Estimates, from a fitted model

Columns: ML-estimated highest phonon frequency [wavenumbers]; ML-estimated melting point [K]
Cs2Na0.97Ag0.03YF6 [Fm-3m] | 470, 1164
RbAlH4 (rubidium aluminum hydride) [Fm-3m] | 1800, 528
Ca2Ag2S3 | 300, 1481
Rb2PtN2 (rubidium platinum nitride) | 1100, 956
Ta3Se4 (tantalum selenide) [P63/m] | 270, 1750
YbScO3 (ytterbium scandium oxide) | 660, 2579
Ca2IKO6 | 720, 1689
Tb0.2Y0.8 intermetallic | 150, 1565